Estimates, from a fitted model

# ML-estimated shear modulus [GPa]
MgZrW3O12 = 37.7
Cl$_{4}$Sn = 4.60
Ho0.98Ce0.02N = 126
Mg$_{2}$Si$_{0.79}$Sn$_{0.2}$Sb$_{0.0095}$In$_{0.0005}$ = 44.3
Ni$_{2}$GeS$_{4}$ = 38.6
Ti$_{0.9}$Zr$_{0.1}$As$_{1.97}$ = 78
Br3Cl8 = 4.32
hexagonal V$_{2}$GeAl (P6$_{3}$/mmc) = 80
GdYb(FeO$_{3}$)$_{2}$ = 80
Ta$_{3}$N$_{2}$ = 163
NaCoBrO = 16.4
TiB$_{1.8715}$O$_{0.0985}$ = 238
Cr2TaNO8 = 71
Cr$_{2}$SnO$_{8}$ = 21.6
Fe$_{0.9212}$Co$_{0.0188}$O = 50.0
Ti2AlC0.2N0.8 = 118
Rb$_{0.97}$K$_{0.03}$F = 12.8
Sm2SrGd2O7 = 66
BeSe$_{0.8}$O$_{0.2}$ = 60
Cu$_{2}$GeS$_{1.2}$O$_{1.8}$ = 30.3
Zn$_{2}$SiNa$_{2}$O$_{5}$ = 34.5
cubic Hg$_{0.5}$Cd$_{0.5}$Te (F-43m) = 14.3
TaO$_{0.07}$B$_{1.85}$ = 216
cubic Fe$_{0.99}$Au$_{0.01}$ (Im-3m) = 78